Rough figures, taken from calculations and perturbed at random.

Result for the gallium interstitial at site 1 (3 Ti and 5 Ge neighbours) in an amorphous Ti0.50Ge0.50 contact layer on germanium (sample 1), approximate r2SCAN (VASP, unrelaxed) level, ΔΦ_Bn: -0.2 eV.
This section concerns C on the O site paired with La on the Zr site in ordered Hf0.5Zr0.5O2 (Pc, no. 7, ordered alloy), whose (+1/0) charge transition level above the VBM in approximate PBE0 is 3.2 eV.
This section concerns Br in an interfacial interstitial site of the Si0.75Ge0.25/Si(110) heterostructure (1.19 x 10^14 cm^-2) (remark: another sort of site lies lower; the alloy is an ordered stand-in), whose impurity segregation energy (interface minus bulk Si0.75Ge0.25) in approximate r2SCAN meta-GGA is 0.0 eV.
With the approximate r2SCAN+rVV10 with HSE06 band edges functional, the Schottky barrier to the conduction band for ML arsenene on a TiSe2 electrode (remark: this method failed a lab check: a barrier's change between two contacts, against spectra) works out to 2.01 eV.
Applied to Al on the Zn site paired with N on the O site in ZnGaInO4 (P2/m, no. 10, ordered alloy), approximate HSE06 hybrid DFT gives the pairing energy (positive if bound) for neutral defects as about 1.44 eV.
The predicted ΔΦ_Bn for Sn-doped a-Ti0.50Si0.50/Si contact sample 10 (dopant on Si site 2, layer 1, coordination: 2 Ti + 2 Si), using approximate HSE06 + SOC, is about 0.15 eV.
Within approximate r2SCAN meta-GGA, the pairing energy (positive if bound) for Mg_Si⁰ + N_C⁺¹ ⇌ (Mg_Si–N_C)⁺¹ for Mg on the Si site paired with N on the C site in 4H-SiC (P6_3mc, no. 186) comes to about 1.06 eV.
For Sr-doped Cu at 700 K, the GB segregation energy at the energetically preferred site at the approximate r2SCAN meta-GGA level of theory is -2.55 eV.
[approximate r2SCAN+rVV10] The unrelaxed separation energy per unit area for ML GaSe on a Ta2Se electrode is about 0.04 J/m2.
Density functional theory with approximate dielectric-dependent hybrid + SOC puts the conduction-band offset (KNbO3 minus NaTaO3) for the NaTaO3–KNbO3 heterointerface, coherently strained to (001)-oriented KNbO3 (remark: this method failed a lab check: barrier for electrons) at -1.19 eV.
Modelling sample 4 of the a-Ti0.33(Si,Ge)0.67/Si0.5Ge0.5 contact stack with As in place of Si in the amorphous layer (site 7, coordination shell of 4 Ti, 2 Ge and 2 Si) with approximate r2SCAN (VASP, relaxed), one finds that the segregation energy E_seg from the bulk is about -1.2 eV.
Evaluating the pairing energy (positive if bound) for neutral defects for the H interstitial paired with the H interstitial in periclase (MgO) with approximate HSE06 hybrid DFT gives about 3.66 eV.
Approximate r2SCAN+rVV10 | Ru(0001) on ZrO2(110) (polar orthorhombic hafnia structure) (remark: this method failed a lab check: a work of adhesion's change between two substrates) | ideal work of separation (W_sep) | 1.79 J/m2
When Mg on B's site next to a vacancy of N in BN (F-43m) is treated with approximate PBE0, the (+2/+1) charge transition level above the VBM is about 0.5 eV.
Within the approximate r2SCAN with HSE06 band edges approximation, the Schottky barrier to the conduction band for the Ga2AsP(110)/HfGa2 interface (remark: this method failed its lab check) takes the value about 0.88 eV.
